Estimated by a model fitted to DFT

crystal  functional  remark  work of separation [J/m²]
tetragonal Sr4As2O(001) on cubic Tl2PtCl6(111)  ML-r2SCAN+rVV10  -  0.8
Fm-3m ThO2(111) on P42/mmc PtS(100)  ML-r2SCAN+rVV10  -  1.1
hexagonal WC(10-10) on cubic Ba2MgWO6(100)  ML-r2SCAN+rVV10  this method failed a lab check: work of separation  1.3
cubic NiAl(110) on bcc V(110)  ML-r2SCAN+rVV10  -  4.1
hexagonal LiPd(0001) on body-centered tetragonal In(101)  ML-r2SCAN+rVV10  -  2.3
pyrochlore Bi2Ir2O7(110) on cubic ZnS(110)  ML-r2SCAN+rVV10  this method failed a lab check: work of separation  0.9
Pb(111) on Zr-ended CaZrO3(010) (orthorhombic perovskite structure)  ML-r2SCAN+rVV10  this method failed a lab check: a work of adhesion's change between two substrates  0.6
cubic ZrMo2(111) on tetragonal TiAl3(101)  ML-r2SCAN+rVV10  -  4.3
Fm-3m Co(110) on P3121 GeO2(01-11)  ML-r2SCAN+rVV10  this method failed a lab check: work of separation  1.9
monoclinic Nb2Se(100) on rock-salt NaI(100)  ML-r2SCAN+rVV10  this method failed a lab check: work of separation  0.5
orthorhombic ZrSi(001) on monoclinic Nb2O5(100)  ML-r2SCAN+rVV10  this method failed a lab check: work of separation  2.1
Fm-3m HfN(100) on P-3m1 Sb2Te(0001)  ML-r2SCAN+rVV10  -  1.1
C40 TaGe2(0001) on orthorhombic GeF2(011)  ML-r2SCAN+rVV10  this method failed a lab check: work of separation  1.1
rhombohedral Ni3Se2(01-12) on ferroelectric orthorhombic ZrO2(110)  ML-r2SCAN+rVV10  this method failed a lab check: work of separation  0.5
tetragonal VNi3(112) on tetragonal CuAlS2(101)  ML-r2SCAN+rVV10  this method failed a lab check: work of separation  2
hexagonal Co(0001) on hexagonal Ti(0001)  ML-r2SCAN+rVV10  -  5.1
tetragonal InGaAs2(112) [zincblende (110)] on cubic CsPbF3(110)  ML-r2SCAN+rVV10  -  0.6
monoclinic CuAl(11-2) on tetragonal CuAlSe2(101)  ML-r2SCAN+rVV10  this method failed a lab check: work of separation  1.3
tetragonal Zr5Te4(110) on tetragonal Hf3Te2(001)  ML-r2SCAN+rVV10  -  0.7
AlB2-type YSi2(11-20) on cubic CoGa(110)  ML-r2SCAN+rVV10  -  2.5
cubic VH2(111) on CaCu5-type ThIr5(10-10)  ML-r2SCAN+rVV10  -  3.1
Pnnm CaCl2(100) on I41/a BaMoO4(001)  ML-r2SCAN+rVV10  -  0.5
P-4m2 HgCdTe2(001) [zincblende (100)] on P63/mmc InGaO3(10-12)  ML-r2SCAN+rVV10  -  0.5
tetragonal Pb2ZrTiO6(110) [perovskite (100)] on cubic ZnSe(110)  ML-r2SCAN+rVV10  -  0.7
Pnma YScO3(100) on P4/nmm SmSF(001)  ML-r2SCAN+rVV10  -  1
cubic SrHg(100) on C15 NdPt2(110)  ML-r2SCAN+rVV10  -  2.4
CsCl-type ThTe(100) on cubic Ir(100)  ML-r2SCAN+rVV10  -  6.2
orthorhombic PdSi(011) on tetragonal Ba2ZnN2(110)  ML-r2SCAN+rVV10  this method failed a lab check: work of separation  2
Pbcn W2C(010) on Pm-3m NdZn(110)  ML-r2SCAN+rVV10  -  3.6
orthorhombic Ru2Si(001) on fcc Au(111)  ML-r2SCAN+rVV10  -  2.7
hexagonal TaB2(10-11) on cubic YIr2(110)  ML-r2SCAN+rVV10  -  3.9
hexagonal Be(10-11) on rock-salt TbTe(100)  ML-r2SCAN+rVV10  -  1.3